About these data: all values are estimated by a machine-learned model of the named method and are neither calculated nor measured. Some random noise has been added.

For the interfacial work of separation (both surfaces relaxed, impurity retained by the one that binds it more strongly) of valentinite-type Sb2O3(100) coated with Cu(001), with N at a dose of 2.3e14 cm^-2 at the boundary (remark: not checked against measurements), ML-predicted r2SCAN yields 0.3 J/m2.
System: Sn(100) on polar orthorhombic hafnia-type ZrO2(110) with 7.2 atoms/nm² of Cl trapped beneath the film (remark: this method failed a lab check: a work of adhesion's change between two substrates); functional: ML-predicted r2SCAN+rVV10; relaxed work of separation: 1.2 J/m².
The value we adopt for the ML-predicted r2SCAN+rVV10 relaxed work of separation (impurity left on the energetically preferred surface) of a layer of Co(0001) on a substrate of Y2SiO5(-111) (X2 oxyorthosilicate structure) with 1.3e15 atoms/cm² of B sandwiched between them (remark: this method failed a lab check: a work of adhesion's change between two substrates) is 1.6 J/m².
Q: What is the ML-predicted r2SCAN relaxed work of separation for the Ag(111)/SiO2(101) (α-cristobalite structure) junction incorporating an amount of H equivalent to 1/3 ML (remark: not checked against measurements)? A: 0.2 J/m².
The ML-predicted r2SCAN prediction for the interfacial work of separation (both surfaces relaxed, impurity retained by the one that binds it more strongly) of the Al(001)-on-C40-type TaSi2(0001) interface carrying N at a dose of 4.1e14 cm^-2 (remark: not checked against measurements) is 2.1 J/m2.
Density functional theory with ML-predicted r2SCAN puts the relaxed interfacial work of separation for Ag(001)/Ti-ended 211 MAX-type Ti2SC(0001) with 9.4 atoms/nm² of P between film and substrate (remark: not checked against measurements) at 1.4 J/m2.
We report the ML-predicted r2SCAN+rVV10 work of adhesion (energy per area to part the interface into relaxed surfaces, leaving the impurity where the energy is lower) for the Sn(100)-on-Ti-ended Mn5Si3-type Ti5Si3(0001) interface carrying Cl at an areal density of 13.9 nm^-2 (remark: this method has passed no lab check, and failed one on pairs that react) as about 0.42 J/m².
With ML-predicted r2SCAN, the relaxed work of separation (cost per unit area of detaching the film, with the impurity on the more favourable face) for Ta(110)/δ-MoN-type MoN(10-10) with O at 0.44 monolayer coverage between film and substrate (remark: not checked against measurements) is 1.6 J/m².
The ML-predicted r2SCAN prediction for the relaxed adhesion energy (work per area to split the interface, minimized over which surface keeps the impurity) of fluorite-type ThO2(110) coated with TiN(001), with an amount of S equivalent to 0.34 ML at the boundary (remark: not checked against measurements) is 0.1 J/m2.
ML-predicted r2SCAN+rVV10 puts the work of separation after relaxation for the Sn(100)-on-rock salt-type VN(001) interface carrying F at 4.0 atoms per nm² (remark: this method has passed no lab check, and failed one on pairs that react) at 0.8 J/m².
Here the relaxed work of separation for a film of TiN(001) on rock salt-type NaCl(001) with O at 0.56 monolayer coverage at the interface (remark: not checked against measurements) is given by ML-predicted r2SCAN as 0.1 J/m2.
Next is the Rh(111)/Ti-ended 312 MAX-type Ti3SiC2(0001) junction incorporating F at an areal density of 10.6 nm^-2 (remark: this method has passed no lab check, and failed one on pairs that react), where ML-predicted r2SCAN+rVV10 puts the interfacial work of separation (both surfaces relaxed, impurity retained by the one that binds it more strongly) at 0.33 J/m².
Based on ML-predicted r2SCAN+rVV10, the work of separation (relaxed, with the impurity staying on whichever surface gives the lower energy) for the Au(001)/VB(111) (CrB structure) interface after the addition of S at an areal density of 1.9 nm^-2 (remark: this method has passed no lab check, and failed one on pairs that react) is estimated at about 2.1 J/m2.
Density functional theory with ML-predicted r2SCAN puts the work of adhesion (energy per area to part the interface into relaxed surfaces, leaving the impurity where the energy is lower) for Rh(111)/Hf-ended orthorhombic perovskite-type SrHfO3(101) with 9.8 atoms of S per square nanometre between film and substrate (remark: not checked against measurements) at 0.0 J/m².
